Machine-learned estimates follow: all values approximate what the named method would give, and none is a calculation or measurement. Some random noise has been added.

Q: What is the estimated r2SCAN segregation energy (dopant energy at the best interface site minus that inside the semiconductor) for the VRh3/Si(111) interface with substitutional Te (remark: an idealized interface)? A: about -1.6 eV.
The estimated r2SCAN interface segregation energy (lowest-energy interface site minus semiconductor bulk site) for N on a host lattice site at an interface site in the Cu/Si(001) stack (remark: an idealized interface) is -1.76 eV.
With exchange and correlation described by estimated r2SCAN, the energy of segregation (dopant at the optimal interface site minus dopant in the semiconductor) for C at a site normally held by Si at the plane of contact between ScRh3 and Si(110) (remark: an idealized interface) is -0.97 eV.
Turning to the Sn_Si substitutional defect at the interface that SiGe(110) forms with YB12 (relaxed from COD 2310102) (remark: an idealized interface), the estimated r2SCAN segregation energy per atom (most stable interface position minus a position inside the semiconductor) amounts to about 0.36 eV.
Note on an interface between NbIr and Si(001) containing one Au atom in an interstitial position (remark: an idealized interface): segregation energy (dopant energy at the best interface site minus that inside the semiconductor) with estimated r2SCAN is -2.2 eV.
Using estimated r2SCAN, we find that the dopant segregation energy (best interface site relative to the semiconductor interior, negative if the interface is preferred) for the La/SiGe(001) heterointerface hosting one Al atom in an interstitial position (remark: an idealized interface) is -2.88 eV.
The segregation energy (final minus initial energy as the dopant leaves the semiconductor interior for the best interface site) for F at an interstitial site located at the SiGe3(001)/amorphous Al0.7Ca0.3O1.35 boundary (remark: an idealized interface; a learned potential made the glass), according to estimated r2SCAN, is -2.3 eV.
The short answer is that the estimated r2SCAN dopant segregation energy (best interface site relative to the semiconductor interior, negative if the interface is preferred) for substitutional Te on the Si site at the interface that Si(001) forms with Hf4CuSi4 (remark: an idealized interface) is -1.73 eV.
Here the segregation energy for CuSe2 on Si(001) with one Ni atom in an interstitial position at the interface (remark: an idealized interface) is given by estimated r2SCAN as about -1.2 eV.
For reference, the estimated r2SCAN segregation energy (negative when the best interface site is more stable than a site inside the semiconductor) for YS on Si(111) with As on a host lattice site at the interface (remark: an idealized interface) is -1.1 eV.
Turning to a single Na interstitial at the boundary between Ge(111) and a film of ScGe (remark: an idealized interface), the estimated r2SCAN interface segregation energy (referenced to the dopant inside the semiconductor, negative if the best interface site attracts it) amounts to 0.0 eV.
The estimated r2SCAN segregation energy per dopant atom for the Ta_i defect at the interface between Sc5Si3 (Mn5Si3 type) and Si(111) (remark: an idealized interface) is -2.4 eV.
The estimated r2SCAN value of the bulk-to-interface segregation energy for the Fe_i defect located at the Si(110)/EuSi2 boundary (remark: an idealized interface) is about -3.2 eV.
Question: For N occupying one Si site at the interface between amorphous La0.9Ga0.1O1.5 and SiGe(001) (remark: an idealized interface; a learned potential made the glass), what is the energy of segregation (dopant at the optimal interface site minus dopant in the semiconductor) in estimated r2SCAN? Answer: -1.4 eV.
